Q: What does ML-HSE06 give for non-crystalline silicon lanthanum tantalum oxide (La/(Si+La+Ta) = 0.11, Ta/(Si+La+Ta) = 0.04) (remark: a learned potential made the glass)?
A: The predicted E$_g$ including tail states is 5.81 eV.

Q: What does ML-r2SCAN give for Fe2S5 (C2/m)?
A: The r2SCAN electronic dielectric constant is 16.4.